Surrogate-model predictions

Task: estimate the surrogate r2SCAN+rVV10 result for the face-centered cubic Pb(111)/orthorhombic TcP₃(100) interface (remark: this method failed a lab check: work of separation).
Answer: work of separation 1.25 J/m²

Q: What does surrogate r2SCAN+rVV10 give for the La(111)–Zr-terminated Zr₂SnC(0001) (211 MAX structure) interface (remark: this method has passed no lab check, and failed one on pairs that react)?
A: The work of separation is 2.47 J/m².

Task: estimate the surrogate r2SCAN+rVV10 result for the cubic Laves phase MgCu₂(100)/rhombohedral PtTe(0001) interface.
Answer: work of separation 1.36 J/m²

Q: What does surrogate r2SCAN+rVV10 give for the tetragonal ZnSiAs₂(110)/rhombohedral LaAlO₃(10-14) interface?
A: The work of separation is 1.78 J/m².

Q: What does surrogate r2SCAN+rVV10 give for the tetragonal AgTcO₄(001)/scheelite-type CaZnF₄(001) interface?
A: The work of separation is 0.79 J/m².

Task: estimate the surrogate r2SCAN+rVV10 result for the tetragonal Pt₂Si(112)/cubic SrTl(110) interface.
Answer: work of separation 2.72 J/m²

Q: What does surrogate r2SCAN+rVV10 give for the cubic TiIr₃(111)/tetragonal TiAl(110) interface?
A: The work of separation is 4.78 J/m².

Q: What does surrogate r2SCAN+rVV10 give for the Au(001)–SiO₂(100) (rutile structure) interface (remark: this method failed a lab check: a work of adhesion's change between two substrates)?
A: The work of separation is 0.4 J/m².

Q: What does surrogate r2SCAN+rVV10 give for the orthorhombic RbO(001)/tetragonal Cu₂HgSiTe₄(001) interface?
A: The work of separation is 0.3 J/m².

Q: What does surrogate r2SCAN+rVV10 give for the orthorhombic SrSn(010)/chalcopyrite CuBS₂(110) interface (remark: this method failed a lab check: work of separation)?
A: The work of separation is 0.76 J/m².

Task: estimate the surrogate r2SCAN+rVV10 result for the body-centered cubic W(111)/β-DyH₂(111) interface.
Answer: work of separation 2.71 J/m²

Q: What does surrogate r2SCAN+rVV10 give for Pnnm Zr2Se(110) on Pnma ZrGe(001)?
A: The work of separation is 2.46 J/m².

Task: estimate the surrogate r2SCAN+rVV10 result for the orthorhombic MoGe₂(101)/hexagonal V₂AlC(0001) interface.
Answer: work of separation 4.45 J/m²

Task: estimate the surrogate r2SCAN+rVV10 result for the A15 Nb₃Au(110)/tetragonal ScPO₄(100) interface (remark: this method failed a lab check: work of separation).
Answer: work of separation 1.42 J/m²

Task: estimate the surrogate r2SCAN+rVV10 result for I4/mmm In(001) on P63/mmc Zr(0001).
Answer: work of separation 2.55 J/m²

Q: What does surrogate r2SCAN+rVV10 give for P42/mnm RuO2(110) on Pm-3m Sc3InN(100)?
A: The work of separation is 4.71 J/m².

Task: estimate the surrogate r2SCAN+rVV10 result for the tetragonal BaSrTi₂O₆(110) [perovskite (100)]/cubic Ba₂MgWO₆(100) interface.
Answer: work of separation 2.94 J/m²

Q: What does surrogate r2SCAN+rVV10 give for the pyrite-type PdAs₂(110)/3C-Ag(100) interface?
A: The work of separation is 1.61 J/m².

Task: estimate the surrogate r2SCAN+rVV10 result for the rhombohedral IrF₃(01-12)/orthorhombic SrCO₃(101) interface.
Answer: work of separation 1.35 J/m²

Q: What does surrogate r2SCAN+rVV10 give for Fm-3m CoSi2(111) on R-3c RhF3(0001) (remark: this method failed a lab check: work of separation)?
A: The work of separation is 3.77 J/m².

Q: What does surrogate r2SCAN+rVV10 give for the cubic LaTe(100)/cubic CsF(110) interface (remark: this method failed a lab check: work of separation)?
A: The work of separation is 0.66 J/m².

Task: estimate the surrogate r2SCAN+rVV10 result for the hexagonal Ho(10-11)/cubic RuAl(110) interface.
Answer: work of separation 3.54 J/m²

Task: estimate the surrogate r2SCAN+rVV10 result for P63/mmc Re(10-10) on Fm-3m HfC(100).
Answer: work of separation 3.58 J/m²

Task: estimate the surrogate r2SCAN+rVV10 result for the monoclinic HfTe₃(001)/pyrite CuS₂(100) interface.
Answer: work of separation 0.32 J/m²